At the ML-HSE level, U(BH4)3 (space group Pna21) shows an estimated bandgap of 2.7 eV.
At the ML-GGA-PBEsol level, BaSrIn6Ag2 (space group I4mm) shows a modulus of elasticity in shear of 20 GPa.
At the ML-r²SCAN level, lithium aluminum hydride (Li3AlH6) (space group No. 148) shows a modulus of elasticity in shear of 31 GPa.
At the ML-r²SCAN level, a dilute Pt solute in As (space group I4/mmm) shows a solution energy referenced to the solute's elemental chemical potential of -0.4 eV.
At the ML-HSE06 with spin–orbit coupling level, the InxGa1−xP (x = 0.625)–GaAs heterointerface, coherently strained to (110)-oriented In0.375Al0.625As (remark: this method failed a lab check) shows an E_v(In0.625Ga0.375P) - E_v(GaAs) of -0.5 eV.
According to an ML model of a learned potential, Si0.63Sc0.26Y0.11O1.815 glass has a density of 2.9 g/cm³.
At the ML model of a learned potential level, amorphous Sb17Ge4Te41S38 shows a density of 4.7 g/cm³.
According to ML-r²SCAN, the (100) surface of AgInS2 (space group Fd-3m) has an ionization potential (IP) of 5.2 eV.
According to ML-r2SCAN+rVV10, Na2BaMnV2O8 (space group No. 147) has a modulus of elasticity in shear of 39 GPa.
At the ML-r²SCAN level, Zn2TeO (space group No. 33) shows a modulus of elasticity in shear of 28 GPa.
According to ML-r2SCAN+rVV10, a LaCd(111) (Pm-3m)/AlInN2(010) (Pmc21) [wurtzite (10-10)] junction (remark: this method failed a lab check) has a work of separation (WoS) of 2.6 J/m².
At the ML-r2SCAN+rVV10 level, scandium hafnium telluride (ScHf4Te8) (space group No. 149) shows an unscreened plasma frequency of 2.8 eV.